Calculated results with some random noise added

Task: estimate the approximate HSE06 result for the O interstitial next to Cl occupying one O site in alpha-Al2O3.
Answer: transition level above valence band (+2/+1) 0.7 eV

Q: What does approximate r2SCAN give for gold migration by the interstitial mechanism in Cu2O (Pn-3m) (cuprite, charge -1) (remark: The lowest form's or the saddle's largest moves, in the smaller cell and then in HSE06, add up to over 0.8 Å, so HSE06's value is less sure)?
A: The activation energy for migration (in all three dimensions) is 0.71 eV.

Task: estimate the approximate HSE06 result for the Cd_Ga-F_i complex in wurtzite GaN (remark: Cd_Ga–F_i can rearrange into a lower defect; F_i can rearrange into a lower defect).
Answer: Fermi-level-dependent binding energy at mid-gap 0.23 eV

Task: estimate the approximate HSE06 result for a complex of silicon at an indium site and a missing gallium atom in CuAu-I ordered InGaAs2 (an ordered alloy) (remark: Si_In–v_Ga(0) may not be converged; Si_In–v_Ga can rearrange into a lower defect; v_Ga can rearrange into a lower defect).
Answer: binding energy (positive if they attract) (Si_In(+1) + v_Ga(-1) → Si_In–v_Ga(0)) 0.2 eV

Task: estimate the approximate HSE06 result for N on O's site next to Sn on Si's site in α-quartz SiO2 (P3221).
Answer: charge transition level (+1/0) below the conduction band minimum 6.8 eV

Task: estimate the approximate HSE06 result for one Si atom in place of a host Y atom immediately neighbouring one Zr atom in place of a host Y atom in cubic Y2O3 (Ia-3).
Answer: binding energy (positive if they attract) (Si_Y(-1) + Zr_Y(-1) → Si_Y–Zr_Y(-2)) 0.28 eV

Q: What does approximate HSE06 give for Mg on Ga's site next to Mg on Ga's site in zinc-blende GaP?
A: The complex binding energy, Mg_Ga(-1) + Mg_Ga(-1) + h⁺ → Mg_Ga–Mg_Ga(-1) is -0.01 eV.

Q: What does approximate r2SCAN give for the S_O-V_O pair carrying total charge +2 in Y3Al5O12 (garnet)?
A: The migration energy (in all three dimensions) is 2.18 eV.

Q: What does approximate HSE06 give for the nearest-neighbour configuration of substitutional Ge on the Zr site and the Ga_Zr substitutional defect in monoclinic ZrO2 (P21/c)?
A: The binding energy (positive if they attract) (between neutral defects) is 0.42 eV.

Task: estimate the approximate HSE06 result for interstitially diffusing Br, q = -1 in HfO2 (Pca21) (polar orthorhombic) (remark: In r2SCAN a form with the displaced host atom further from the guest, or the host further rearranged, lies up to 0.3 eV below the lowest compact form).
Answer: migration barrier (along [0 0 1]) 0.98 eV

Task: estimate the approximate HSE06 result for the 1NN complex of Si on the C sublattice with As on the Si sublattice in 4H-SiC (remark: As_Si–Si_C can rearrange into a lower defect).
Answer: energy lowering upon pairing, As_Si(+1) + Si_C(0) + 2 e⁻ → As_Si–Si_C(-1) 0.79 eV

Q: What does approximate HSE06 give for a nearest-neighbor pair of a H interstitial and a Ga atom occupying a Si site in zinc-blende SiGe (an ordered alloy)?
A: The distance of the 0/-2 level below the conduction band is -0.31 eV.

Task: estimate the approximate HSE06 result for mobile interstitial H in charge state -1 in GaAs (zinc-blende).
Answer: migration barrier (in all three dimensions) 0.64 eV

Task: estimate the approximate r2SCAN result for B-site Y with an adjacent B vacancy [-3] in BN (F-43m) (zinc-blende).
Answer: migration barrier (in all three dimensions) 4.72 eV

Task: estimate the approximate HSE06 result for As in place of one Si atom paired with a C atom at an interstitial site in diamond cubic Si (Fd-3m).
Answer: 0/-1 ionization level above the VBM 0.55 eV

Task: estimate the approximate HSE06 result for a vacancy of Se next to interstitial H in 2H-WSe2 (P63/mmc).
Answer: binding energy of the neutral pair 2.2 eV

Task: estimate the approximate HSE06 result for a complex of a vacant Al site and a vacancy on the O site in rhombohedral LaAlO3 (remark: the host may rearrange around v_Al–v_O(+2); the host may rearrange around v_Al–v_O(+1)).
Answer: ε(+2/+1) − E_V 0.65 eV

Task: estimate the approximate HSE06 result for Ca substituting for Ga paired with a N atom occupying an O site in β-Ga2O3 (remark: Ca_Ga–N_O(+1) has rearranged away from the named sites; the host may rearrange around Ca_Ga–N_O(+1)).
Answer: reaction energy gain for Ca_Ga(-1) + N_O(+2) → Ca_Ga–N_O(+1) 1.4 eV

Task: estimate the approximate r2SCAN result for migration of interstitial As in YF3 (Pnma) (orthorhombic, charge -1).
Answer: migration barrier (in all three dimensions) 1.3 eV

Task: estimate the approximate r2SCAN result for the Mn interstitial [+1] in diamond.
Answer: migration barrier (in all three dimensions) 2.09 eV

Task: estimate the approximate HSE06 result for Li occupying one Mg site with a single N atom replacing O as its nearest neighbour in rock-salt MgO.
Answer: neutral binding energy 1.29 eV

Q: What does approximate HSE06 give for P substituting for Ge beside Hf in place of one Ge atom in quartz-type GeO2?
A: The energy lowering upon pairing, Hf_Ge(0) + P_Ge(+1) → Hf_Ge–P_Ge(+1) is 0.28 eV.

Q: What does approximate HSE06 give for substitutional nitrogen on the oxygen sublattice paired with nitrogen replacing an oxygen atom in Si2N2O (Cmc21)?
A: The (+2/+1) level measured from the valence band maximum is 0.43 eV.

Task: estimate the approximate HSE06 result for interstitially diffusing Cu with charge +1 in bulk 2H-MoS2.
Answer: energy barrier for diffusion (excluding formation) (within the (0 0 1) plane) 0.37 eV